Properties predicted by machine learning for known or invented materials (not first-principles results).

Calculations on Tl3N2O2F11 (001) in P21 with ML-r2SCAN+rVV10 yield a surface energy σ of 0.24 J/m².

Calculations on the (102) facet of SrTaF7 (strontium tantalum fluoride) in P21/m with ML-r2SCAN yield a surface energy σ of 0.34 J/m².

With ML-r2SCAN, we obtain for the (010) surface of VZn9Rh2 in Pmn21 a surface energy σ of 1.29 J/m².

With ML-r2SCAN+rVV10, we obtain for the (001) facet of Ba4HfSn3O12 (barium hafnium tin oxide) in Cmmm a surface energy σ of 1.43 J/m².

Calculations on the (111) surface of Y7Tl2BC2 in Cmcm with ML-r2SCAN+rVV10 yield a surface energy σ of 1.35 J/m².

Calculations on the (001) facet of Ni5Co7 intermetallic in Pm with ML-RPBE yield a surface energy σ of 2.01 J/m².

With ML-r2SCAN, we obtain for the (201) facet of Ca2Ga2Au intermetallic in P4/mbm a surface energy σ of 0.80 J/m².

With ML-r2SCAN+rVV10, we obtain for AgGe2SbTe4 (0001) in R3m a surface energy σ of 0.37 J/m².

With ML-r2SCAN, we obtain for ordered Mg0.875Zn0.125F2 (111) in Fm-3m a surface energy σ of 0.73 J/m².

With ML-r2SCAN, we obtain for the (010) facet of Pb2In3Cl7 (lead indium chloride) in Cmc21 a surface energy σ of 0.10 J/m².

With ML-r2SCAN+rVV10, we obtain for the (102) facet of BeMgSn2As4 (beryllium magnesium tin arsenide) in I-42m a surface energy σ of 0.88 J/m².

With ML-r2SCAN, we obtain for the (01-12) facet of LaUS2 (lanthanum uranium sulfide) in R-3m a surface energy σ of 0.87 J/m².